These calculated values have been blurred a little, so none is exact

Task: estimate the approximate HSE result for a Ba_{Hf}-Cuᵢ pair in monoclinic HfO₂ (space group P2₁/c) (remark: Ba_Hf–Cu_i(+3) may not be converged; the host may rearrange around Ba_Hf–Cu_i(+3); the host may rearrange around Ba_Hf(+1); a lower state of Ba_Hf(+1) may be missing).
Answer: complex binding energy for Ba_{Hf}[+] + Cuᵢ[2+] -> (Ba_{Hf}-Cuᵢ)[3+] (energy released on pairing) 0.16 eV